Surrogate-model predictions

Task: estimate the estimated HSE06 result for Cl on O's site next to Sn on Ti's site in anatase TiO2.
Answer: binding energy (positive if they attract) (between neutral defects) -0.03 eV

Task: estimate the ML-predicted HSE06 result for Pd occupying one C site directly beside one Cl atom in place of a host C atom in diamond.
Answer: complex binding energy with E_F at mid-gap 4.53 eV

Task: estimate the estimated HSE06 result for a complex of bismuth substituting for carbon and a carbon interstitial in 4H-SiC.
Answer: energy released by the reaction Bi_C(+1) + C_i(-1) → Bi_C–C_i(0) 1.27 eV

Q: What does estimated HSE06 give for Sc occupying one In site and the Li_In substitutional defect on neighbouring sites in bixbyite In2O3 [Ia-3]?
A: The complex binding energy, Li_In(-1) + Sc_In(0) → Li_In–Sc_In(-1) is 0.29 eV.

Q: What does surrogate HSE06 give for the N vacancy directly beside an extra Co atom between lattice sites in wurtzite GaN?
A: The Fermi-level-dependent binding energy at the valence band's top is -1.3 eV.

Task: estimate the ML-predicted HSE06 result for a complex of interstitial O and interstitial O in germanium.
Answer: reaction energy gain for O_i(0) + O_i(0) → O_i–O_i(0) 0.6 eV

Task: estimate the ML-HSE06 result for the In_Sr-Nb_Sr pair in tetragonal SrTiO3 [I4/mcm].
Answer: stabilization energy of the pair in In_Sr(+1) + Nb_Sr(+1) → In_Sr–Nb_Sr(+2) 0 eV

Task: estimate the ML-HSE06 result for a complex of substitutional Ag on the Si sublattice and C at a Si site in diamond cubic Si [Fd-3m].
Answer: energy gain upon Ag_Si(-1) + C_Si(0) → Ag_Si–C_Si(-1) 0.91 eV

Q: What does ML-HSE06 give for Br on the N sublattice next to an extra O atom between lattice sites in beta-Si3N4 [P63/m]?
A: The neutral binding energy is 5.27 eV.

Q: What does ML-predicted HSE06 give for the Sr_La-K_i complex in hexagonal La2O3?
A: The complex binding energy, Sr_La(-1) + K_i(+1) → Sr_La–K_i(0) is 0.33 eV.

Q: What does ML-estimated HSE06 give for the Ta_W substitutional defect immediately neighbouring Mg occupying one W site in bulk 2H-WS2?
A: The binding energy of the pair in charge state -2 is -0.3 eV.

Q: What does ML-HSE06 give for the first-neighbour pair formed by P substituting for W and Ca substituting for W in bulk 2H-WSe2?
A: The complex binding energy, Ca_W(0) + P_W(0) → Ca_W–P_W(0) is 1.13 eV.

Q: What does surrogate HSE06 give for Sb on the Cu sublattice directly beside Al occupying one Cu site in cuprite Cu2O?
A: The complex binding energy for total charge +2 is 0.01 eV.

Task: estimate the ML-predicted HSE06 result for the complex formed by Ga at the Si position and vanadium at an interstitial site in zinc-blende Si₀.₅Ge₀.₅ (chemically ordered alloy).
Answer: complex binding energy for neutral defects (energy released on pairing) 1.39 eV

Q: What does estimated HSE06 give for a nearest-neighbor pair of Ti on the Al site and Ca at a La site in rhombohedral LaAlO3 [R-3c]?
A: The binding energy evaluated at mid-gap is 0.23 eV.

Q: What does estimated HSE06 give for Na on Ge's site next to interstitial H in alpha-quartz GeO2?
A: The binding energy (positive if they attract) (between neutral defects) is 5.82 eV.

Task: estimate the ML-estimated HSE06 result for a single Ta atom replacing Ga as a nearest neighbour of the V_As defect in zinc-blende GaAs.
Answer: binding energy, neutral complex from neutral partners 1.53 eV

Q: What does ML-estimated HSE06 give for the W-on-Hf substitution as a nearest neighbour of interstitial C in monoclinic HfO2?
A: The charge-neutral pair binding energy is 1.47 eV.

Task: estimate the ML-HSE06 result for a complex of a calcium atom occupying a zirconium site and a W_Zr substitution in monoclinic ZrO2.
Answer: binding energy associated with Ca_Zr(-2) + W_Zr(+2) → Ca_Zr–W_Zr(0) 1.1 eV

Q: What does ML-HSE06 give for an extra Cr atom between lattice sites as a nearest neighbour of Mo at a site normally held by Ga in β-Ga2O3 [C2/m]?
A: The neutral complex dissociation energy is 0.54 eV.

Task: estimate the ML-predicted HSE06 result for F on O's site next to interstitial Mn in wurtzite ZnO.
Answer: binding energy of the pair in charge state +4 -1.49 eV

Task: estimate the estimated HSE06 result for one Sb atom in place of a host Be atom in the first coordination shell of F at a site normally held by O in wurtzite BeO [P63mc].
Answer: binding energy of the +2 complex -0.07 eV

Q: What does ML-estimated HSE06 give for the Al-on-Si substitution paired with substitutional Sr on the Zr site at nearest-neighbour distance in zircon, ZrSiO4?
A: The binding energy (positive if they attract) (Al_Si(0) + Sr_Zr(0) → Al_Si–Sr_Zr(0)) is 0.46 eV.

Q: What does ML-HSE06 give for a V_Zn vacancy beside I in place of one O atom in crystalline InGaZnO4, with Ga and Zn ordered in rows?
A: The binding energy for I_O(+1) + v_Zn(-2) → I_O–v_Zn(-1) is 2.25 eV.

Q: What does estimated HSE06 give for a W_Zr substitution beside tantalum substituting for hafnium in HfZrO4 [Pc] (an ordered alloy)?
A: The neutral binding energy is 0.28 eV.

Task: estimate the surrogate HSE06 result for a complex of a N_O substitution and interstitial Cl in rock-salt MgO.
Answer: binding energy (positive if they attract) (N_O(-1) + Cl_i(-1) → N_O–Cl_i(-2)) -0.12 eV

Task: estimate the ML-estimated HSE06 result for Y on In's site next to Zn on In's site in CuAu-I ordered InGaAs2 (an ordered alloy).
Answer: E_B (neutral) 0 eV

Q: What does surrogate HSE06 give for substitutional Mg on the Sc site in the first coordination shell of one Sb atom in place of a host Sc atom in cubic Sc2O3 [Ia-3]?
A: The binding energy, neutral complex from neutral partners is 2.58 eV.

Task: estimate the ML-HSE06 result for the Cd_Y-P_Y complex in cubic Y2O3 [Ia-3].
Answer: binding energy (positive if they attract) (between neutral defects) 2.91 eV

Task: estimate the ML-HSE06 result for a nearest-neighbor pair of interstitial O and Ca at a Si site in α-quartz SiO2.
Answer: binding energy associated with Ca_Si(-1) + O_i(0) → Ca_Si–O_i(-1) 2.21 eV

Task: estimate the ML-predicted HSE06 result for the Hf_Mo-P_Mo complex in bulk 2H-MoS2.
Answer: pair binding energy for a Fermi level at mid-gap -0.04 eV

Q: What does surrogate HSE06 give for the N_O-P_Sn pair in α-SnO?
A: The binding energy (positive if they attract) (N_O(-1) + P_Sn(+1) + 2 h⁺ → N_O–P_Sn(+2)) is 0.79 eV.